ML estimates for real and hypothetical materials:

Calculations on paired Ni-on-Si and Si-on-Ni antisites in Ni₂Si(CN)₈ (I4/mcm, no. 140) (charge: 0) with ML-DFT-r2SCAN yield a formation energy of a pair of neighbouring anti-site defects of 3.5 eV.
Calculations on paired Mg-on-Si and Si-on-Mg antisites in MgSiO₃ (R-3, no. 148) (charge: 0) with ML-DFT-r2SCAN yield a formation energy of a pair of neighbouring anti-site defects of 2.2 eV.
Calculations on paired Al-on-Ni and Ni-on-Al antisites in NiAl₁₂ (Im-3, no. 204) (charge: 0) with ML-DFT-r2SCAN yield a formation energy of a pair of neighbouring anti-site defects of 1.7 eV.
Calculations on Au and Pd on each other's sites in PdAu2 (R-3m) (charge: 0) with ML-DFT-r2SCAN yield a formation energy of a pair of neighbouring anti-site defects of 0.2 eV.
With ML-DFT-r2SCAN, we obtain for paired Cu-on-Mg and Mg-on-Cu antisites in Cu₆MgO₈ (Fm-3m, no. 225) (charge: 0) a formation energy of a pair of neighbouring anti-site defects of 1.8 eV.
Calculations on paired In-on-Pd and Pd-on-In antisites in SrPdIn (Pnma, no. 62) (charge: 0) with ML-DFT-r2SCAN yield a formation energy of a pair of neighbouring anti-site defects of 1.0 eV.
Calculations on paired La-on-Mg and Mg-on-La antisites in LaMgAsO (P4/nmm, no. 129) (charge: 0) with ML-DFT-r2SCAN yield a formation energy of a pair of neighbouring anti-site defects of 4.4 eV.
Calculations on paired Al-on-Ta and Ta-on-Al antisites in Ta₂Al (Pnma, no. 62) (charge: 0) with ML-DFT-r2SCAN yield a formation energy of a pair of neighbouring anti-site defects of 1.2 eV.
With ML-r²SCAN+rVV10, we obtain for paired As-on-Sb and Sb-on-As antisites in In₁₂Re₃SiSb₃As₁₅ (P-43m, no. 215) (charge: 0) a formation energy of a pair of neighbouring anti-site defects of -0.2 eV.
With ML-DFT-r2SCAN, we obtain for paired C-on-Sn and Sn-on-C antisites in CaY₂SnC (P4/mmm, no. 123) (charge: 0) a formation energy of a pair of neighbouring anti-site defects of 5.0 eV.
Calculations on paired Ag-on-W and W-on-Ag antisites in AgZn₁₈W₁₇N₃₆ (P-6m2, no. 187) (charge: 0) with ML-DFT-r2SCAN yield a formation energy of a pair of neighbouring anti-site defects of 4.6 eV.
With ML-DFT-r2SCAN, we obtain for paired Sc-on-Gd and Gd-on-Sc antisites in Gd₃Sc₅O₁₂ (Ia-3d, no. 230) (charge: 0) a formation energy of a pair of neighbouring anti-site defects of 1.2 eV.
With ML-r²SCAN+rVV10, we obtain for paired Pd-on-S and S-on-Pd antisites in PdS₂ (P2₁/m, no. 11) (charge: 0) a formation energy of a pair of neighbouring anti-site defects of 2.6 eV.
Calculations on Rh and Sc on each other's sites in Sc2RhSi6 (Pbam) (charge: 0) with ML-DFT-r2SCAN yield a formation energy of a pair of neighbouring anti-site defects of 2.2 eV.
With ML-DFT-r2SCAN, we obtain for paired Ag-on-Al and Al-on-Ag antisites in Ba₂Ag₅Al₅ (Pmmm, no. 47) (charge: 0) a formation energy of a pair of neighbouring anti-site defects of 0.0 eV.
Calculations on paired Nb-on-W and W-on-Nb antisites in Pb₂NbWO₆ (Fm-3m, no. 225) (charge: 0) with ML-r²SCAN+U yield a formation energy of a pair of neighbouring anti-site defects of 0.3 eV.